Estimates for ideal, clean interfaces

Task: estimate the ML-predicted r2SCAN+rVV10 result for PdCu₃ (111)/Pt₂Te₃ (0001).
Answer: work of separation 1.5 J/m²

Task: estimate the ML-predicted r2SCAN+rVV10 result for YPt₃ (111)/Al₄C₃ (0001) (remark: this method failed a lab check: work of separation).
Answer: work of separation 1.7 J/m²

Q: What does ML-predicted r2SCAN+rVV10 give for Pd₃B (001)/Hf (0001)?
A: The work of separation is 4.4 J/m².

Q: What does ML-predicted r2SCAN+rVV10 give for RbIO₃ (11-20)/SnO₂ (110)?
A: The work of separation is 0.9 J/m².

Q: What does ML-predicted r2SCAN+rVV10 give for Ag₂F (10-10)/LuTaO₄ (11-1) (remark: this method failed a lab check: work of separation)?
A: The work of separation is 1 J/m².

Task: estimate the ML-predicted r2SCAN+rVV10 result for Nb₂C (100)/Rh (111).
Answer: work of separation 4.3 J/m²

Task: estimate the ML-predicted r2SCAN+rVV10 result for trigonal Pr₂O₃ (0001)/TlInS₂ (0001).
Answer: work of separation 0.3 J/m²

Task: estimate the ML-predicted r2SCAN+rVV10 result for Fm-3m Yb(111) on P3121 GaAsO4(0001) (remark: this method failed a lab check: work of separation).
Answer: work of separation 3.5 J/m²

Q: What does ML-predicted r2SCAN+rVV10 give for Pnma BiCuS2(001) on Pnma CaH2(011)?
A: The work of separation is 1.2 J/m².

Task: estimate the ML-predicted r2SCAN+rVV10 result for YP (100)/LiF (100) (remark: this method failed a lab check: work of separation).
Answer: work of separation 0.5 J/m²

Q: What does ML-predicted r2SCAN+rVV10 give for P-3m1 TiTe2(0001) on I-42d CuPN2(100) (remark: this method failed a lab check: work of separation)?
A: The work of separation is 0.6 J/m².

Task: estimate the ML-predicted r2SCAN+rVV10 result for CrB-structured NbB (111) covered by AgMg (110) (remark: this method has passed no lab check, and failed one on pairs that react).
Answer: work of separation 2.6 J/m²

Q: What does ML-predicted r2SCAN+rVV10 give for ZrRh₃ (100)/TaS₂ (0001)?
A: The work of separation is 2.7 J/m².

Task: estimate the ML-predicted r2SCAN+rVV10 result for Im-3m Mo(111) on R-3c LaCuO3(01-12).
Answer: work of separation 5.9 J/m²

Task: estimate the ML-predicted r2SCAN+rVV10 result for Fm-3m HoS(100) on Cmcm YGe3(010).
Answer: work of separation 2.3 J/m²

Q: What does ML-predicted r2SCAN+rVV10 give for R-3c GaF3(0001) on P3121 Se(10-10)?
A: The work of separation is 0.4 J/m².